Surrogate-model predictions

Fm-3m KCl(110) on P-43n Ag3PO4(110) by ML-r2SCAN+rVV10 => work of separation 0.72 J/m²